According to ML-r2SCAN+rVV10 with HSE06 band edges, single-layer h-BN on a Ti₃C₂Cl₂ electrode (remark: this method failed a lab check) has a φ_Bn of 3.57 eV.
At the ML-r2SCAN+U level, CoBi₂MgO₆ (No. 146) shows a modulus of rigidity of 60 GPa.